Machine-learned estimates follow: all values approximate what the named method would give, and none is a calculation or measurement. Some random noise has been added.

For reference, the estimated HSE06 hybrid DFT binding energy (positive if they attract) (between neutral defects) for a vanadium interstitial adjacent to substitutional Ag in diamond-cubic Ge is 2.2 eV.
Turning to a vacancy of Ge next to Ni on Ge's site in zinc-blende SiGe (F-43m, an ordered alloy), the estimated HSE06 hybrid DFT binding energy E_b (neutral pair from neutral constituents, isolated defects minus complex) amounts to about -0.14 eV.
The estimated HSE06 hybrid DFT value of the incremental binding energy (separate cluster and interstitial minus the combined complex, all neutral) for the complex formed when the Hf_i defect joins a vacancy decorated with one P on adjacent substitutional sites in diamond-cubic Ge (Fd-3m) is 3.4 eV.
Checked the estimated r²SCAN+rVV10 interfacial work of separation (both surfaces relaxed, impurity retained by the one that binds it more strongly) for the Ga(010)/ThO₂(110) interface with 6.3 atoms/nm² of Mg (remark: this method failed a lab check: a work of adhesion's change between two substrates) and got about 1.43 J m-2.
Within estimated r²SCAN+rVV10, the relaxed work of separation (cost per unit area of detaching the film, with the impurity on the more favourable face) for the interface between Rh(001) and baddeleyite-type HfO₂(1̄11) containing Ti at 9.2 atoms per nm² (remark: this method failed a lab check: a work of adhesion's change between two substrates) comes to 2.22 J m-2.
